Note: every value here is a machine-learned estimate of the named method's result; none was calculated or measured. Some random noise has been added.

Our estimated HSE06 estimate of the defect-pair binding energy (all species neutral, positive for attraction) for GaP containing the Si-on-P substitution and a single Nb atom replacing Ga as nearest neighbours is 1.9 eV.
The estimated HSE06 value of the association energy (energy released on pairing, with all species neutral) for SiGe, ordered as zinc blende (the real alloy is random) containing Li at an interstitial site and Hf occupying one Si site as nearest neighbours is 0.6 eV.
Property: interface segregation energy; system: TaS2 (relaxed from COD 9007815) on Si(001) with the N_i defect at the interface (remark: an idealized interface); estimated r2SCAN value: -0.54 eV.
[estimated r2SCAN] The segregation energy (final minus initial energy as the dopant leaves the semiconductor interior for the best interface site) for Te substituting for Si where La5Si3 (relaxed from COD 1531377) meets Si(001) (remark: an idealized interface) is -3.01 eV.
For the Sb-on-Si substitution at the interface that Si(001) forms with Mo (bcc) (remark: an idealized interface), we find the estimated r2SCAN interface segregation energy (referenced to the dopant inside the semiconductor, negative if the best interface site attracts it) to be -0.13 eV.
Property: binding energy (energy released when two neutral defects form a neutral pair); system: the Al interstitial directly beside one Sb atom in place of a host N atom in AlN; estimated HSE06 value: about 0.2 eV.
The relaxed separation energy per unit area for the interface between Mo(110) and V-ended V3Si(001) (A15 structure) containing an amount of H equivalent to 0.42 ML (remark: this method has passed no lab check, and failed one on pairs that react), according to estimated r2SCAN+rVV10, is about 3.98 J/m2.
